Machine-learning estimates for materials that may not exist:

Task: estimate the ML-r²SCAN+rVV10 result for amorphous Hf93Y7 oxynitride with 41% N (remark: a learned potential made the glass).
Answer: Young's modulus of elasticity 160 GPa

Task: estimate the ML-HSE06, on the structure from r²SCAN+U+rVV10 result for Cu2CaO3 in Pmmn.
Answer: high-frequency dielectric constant ε∞ 4.71

Q: What does ML-r²SCAN give for NaMg3SbO6 in C2?
A: The high-frequency dielectric constant ε∞ is 3.08.

Task: estimate the ML-r²SCAN result for silver containing dissolved zirconium at 500 kelvin.
Answer: Gibbs energy of GB segregation -0.16 eV

Task: estimate the ML-r²SCAN+rVV10 result for non-crystalline As62Se32In6 (remark: a learned potential made the glass).
Answer: density 4.74 g/cm^3

Task: estimate the ML-r²SCAN+rVV10 result for double-layer NbCoS4 (remark: this method failed a lab check).
Answer: W_sep 0.347 J/m²

Task: estimate the ML-HSE result for ordered Si0.4Ge0.6O2 in I4_1/amd.
Answer: high-frequency dielectric constant ε∞ 3.23

Task: estimate the ML-r²SCAN result for Y2C on CdZnTe2(001).
Answer: interface energy -1.12 J/m²

Task: estimate the ML-r²SCAN+U, with HSE06's ε∞ result for TlCr9Ag2RuO28 in C2/c.
Answer: εs 8.9

Task: estimate the ML-r²SCAN result for Al2CTe in Pna2_1.
Answer: r2SCAN electronic dielectric constant 8.3

Q: What does ML-HSE give for Y2Mg3Sc4Te12 in Fd-3m?
A: The high-frequency dielectric constant ε∞ is 7.46.

Q: What does ML-HSE give for C3H8ClNO4 in P21/c?
A: The high-frequency dielectric constant ε∞ is 2.34.

Q: What does ML-r²SCAN+rVV10 with HSE06 band edges give for a film of tetragonal MoO2(100) on tetragonal BaHfN2(001), fit 2 (remark: this method failed a lab check)?
A: The electron injection barrier is 1.87 eV.

Q: What does ML-r²SCAN+rVV10 give for TlInGe4Se10 in I-4?
A: The E_form is -0.35 eV/atom.

Task: estimate the ML-r²SCAN with HSE06's shift result for amorphous Ca58Si30B12 oxynitride with 50% N (remark: a learned potential made the glass; this method failed a lab check).
Answer: predicted optical gap E_opt from Tauc extrapolation 4.09 eV

Task: estimate the ML-r²SCAN+rVV10 result for amorphous In45Sn29Zn26 oxide (remark: a learned potential made the glass).
Answer: Young's modulus of elasticity 111 GPa